Calculated results with some random noise added

Si, zinc-antimony pair (Zn_Si–Sb_Si); approximate HSE06 hybrid DFT (remark: at or just beyond a band edge in HSE06); E(1+/0) - E_VBM -0.38 eV
monoclinic ZrO2 (space group P21/c), Ga on Zr's site next to a vacancy of O; approximate HSE06 hybrid DFT; E(1−/2−) - E_VBM 4.76 eV
α-CaF₂, hydrogen-hydrogen pair (Hᵢ–Hᵢ); approximate HSE06 hybrid DFT; E(2+/0) - E_VBM 4.33 eV
h-BN, silicon-boron pair (Si_B–B_N); approximate HSE06 hybrid DFT (remark: B_N–Si_B(-3) may not be converged); E(1−/3−) - E_VBM 5.62 eV
monoclinic HfO₂, copper-lanthanum pair (Cuᵢ–La_Hf); approximate HSE06 hybrid DFT; E(0/2−) - E_VBM 5.01 eV
4H-SiC (space group P6₃mc), sulfur-oxygen pair (S_C–O_C); approximate HSE06 hybrid DFT; E(2+/1+) - E_VBM 2.83 eV
alpha-Al₂O₃ (space group R3̄c), carbon replacing oxygen (C_O); approximate HSE06 hybrid DFT; E(1−/2−) - E_VBM 5.44 eV
ZrHfO₄ (space group Pc), vacancy-tungsten pair (V_Zr–W_Hf), chemically ordered alloy; approximate HSE06 hybrid DFT (remark: some electrons of W_Hf–v_Zr(-7) may be the host's own; W_Hf–v_Zr(-7) may not be converged; some electrons of W_Hf–v_Zr(-8) may be the host's own; W_Hf–v_Zr(-8) may not be converged; the host may rearrange around W_Hf–v_Zr(-8); a level of W_Hf–v_Zr may be missing); E(7−/8−) - E_VBM 5.43 eV
α-quartz SiO₂ (space group P3₂21), hydrogen-fluorine pair (Hᵢ–Fᵢ); approximate HSE06 hybrid DFT; E(1+/0) - E_VBM -0.36 eV
zircon-type HfSiO₄, titanium-aluminum pair (Ti_Hf–Al_Si); approximate HSE06 hybrid DFT; E(1−/2−) - E_VBM 4.46 eV
cubic Y₂O₃, nitrogen-hafnium pair (N_O–Hf_Y); approximate HSE06 hybrid DFT; E(1+/0) - E_VBM 2.01 eV
beta-Ga2O3 (space group C2/m), Ti on Ga's site next to interstitial H; approximate HSE06 hybrid DFT (remark: at or just beyond a band edge in HSE06); E(1+/1−) - E_VBM 4.55 eV